# Approximate values from a learned model for materials that may not exist

intermetallic Er3ZrCo (C2/m) was studied in ML-r2SCAN meta-GGA, where its largest intraband plasma frequency equals 2.7 eV.
BeGa16Hg3As16Se4 (R3m) was studied in ML-r2SCAN meta-GGA, where its electronic polarizability volume equals 77 Å³ per formula unit.